{"compound": "cubic CdNiAl₄O₈(110) slab", "space_group": "F4̄3m, #216", "method": "ML-r2SCAN", "specific surface energy [J m⁻²]": 1.58}
{"compound": "monoclinic Os₃IrSe₄(311̄) slab", "space_group": "C2/m, #12", "method": "ML-r2SCAN+rVV10", "specific surface energy [J m⁻²]": 0.81}
{"compound": "Na2PtS2", "space_group": "Cmc21", "system": "(110) surface", "method": "ML-r2SCAN+rVV10", "specific surface energy [J m⁻²]": 0.66}
{"compound": "Zr2Mn17", "space_group": "R-3m", "system": "(10-10) surface", "method": "ML-r2SCAN+rVV10", "specific surface energy [J m⁻²]": 2.05}
{"compound": "orthorhombic Y₄SbAs₂(130) slab", "space_group": "Cmcm, #63", "method": "ML-r2SCAN", "specific surface energy [J m⁻²]": 0.81}
{"compound": "CdSbPO4", "space_group": "Pbam", "system": "(110) surface", "method": "ML-r2SCAN+rVV10", "specific surface energy [J m⁻²]": 0.53}
{"compound": "TlO(OH)", "space_group": "Pmn21", "system": "(120) surface", "method": "ML-r2SCAN+rVV10", "specific surface energy [J m⁻²]": 0.87}
{"compound": "tetragonal BiGaTeCl₄(110) slab", "space_group": "I4̄, #82", "method": "ML-r2SCAN", "specific surface energy [J m⁻²]": 0.12}